Surrogate-model predictions

We ran ML-predicted r²SCAN+rVV10 on orthorhombic ScAlN2 (100) [wurtzite (11-20)] covered by orthorhombic SrSi6N8 (110) and found that its work of separation is 2.89 J/m². When Pm-3m PrMg(100) on Cmcm ScGe2(010) is calculated with ML-predicted r²SCAN+rVV10, the work of separation is 2.83 J/m². We ran ML-predicted r²SCAN+rVV10 on R3m GeTe(11-20) on Pnma YFeO3(001) and found that its work of separation is 0.91 J/m². We ran ML-predicted r²SCAN+rVV10 on Fd-3m HfMo2(100) on Fm-3m Ir(111) and found that its work of separation is 5.53 J/m². We ran ML-predicted r²SCAN+rVV10 on P63/mmc Mo2GaC(0001) on P-3m1 Sc2C(0001) and found that its work of separation is 3.68 J/m². When trigonal MgBr2 (0001) covered by rhombohedral Ba2NF (01-12) is calculated with ML-predicted r²SCAN+rVV10, the work of separation is 0.28 J/m². We ran ML-predicted r²SCAN+rVV10 on tetragonal K2MgH4 (001) covered by fluorite-type HgF2 (100) and found that its work of separation is 0.91 J/m². We ran ML-predicted r²SCAN+rVV10 on tetragonal MgF2 (110) covered by chalcopyrite CuInTe2 (001) and found that its work of separation is 0.4 J/m². When monoclinic Pt3Si (11-1) covered by tetragonal W5Si3 (101) is calculated with ML-predicted r²SCAN+rVV10, the work of separation is 3.95 J/m². We ran ML-predicted r²SCAN+rVV10 on rhombohedral La2GeI2 (0001) covered by orthorhombic Ti6Ge5 (011) (remark: this method failed a lab check: work of separation) and found that its work of separation is 0.61 J/m². We ran ML-predicted r²SCAN+rVV10 on Fm-3m MgO(100) on Cmce Bi2TeO6(110) and found that its work of separation is 0.88 J/m². We ran ML-predicted r²SCAN+rVV10 on tetragonal Mn2Au (103) covered by tetragonal MoO2 (100) and found that its work of separation is 1.8 J/m². We ran ML-predicted r²SCAN+rVV10 on trigonal Ta2C (01-11) covered by rhombohedral Y2C (10-14) and found that its work of separation is 2.33 J/m². We ran ML-predicted r²SCAN+rVV10 on rock-salt NiO (100) covered by cubic Si (110) and found that its work of separation is 1.2 J/m². When hexagonal BaNiO3 (10-10) covered by β-BeO2H2 (001) is calculated with ML-predicted r²SCAN+rVV10, the work of separation is 0.69 J/m². We ran ML-predicted r²SCAN+rVV10 on Be (0001)/InTaO4 (−111) (remark: this method failed a lab check: a work of adhesion's change between two substrates) and found that its work of separation is 1.51 J/m².